Estimates, from a fitted model

For each compound: ML-estimated coefficient of thermal conductivity [W/(m K)]; ML-estimated highest phonon frequency [cm⁻¹]; ML-estimated melting temperature [K]
Ca9Cr2Ga3Sb11 is 1.4 271 1364
Yb4BiTe3O12 is 1.9 702 1633
potassium tin bromide (KSn2Br5) is 0.50 174 595
CrSi0.08Ge0.92Te3 is 1.5 331 1002
cobalt oxide (Co7O8) is 12 405 1889
MgGeAs3 is 2.7 319 949
indium iron tin sulfide (In1.8Fe3Sn0.2S2) (R-3m) is 1.6 375 1070
Ce2Ti2O5Se2 is 1.9 613 1885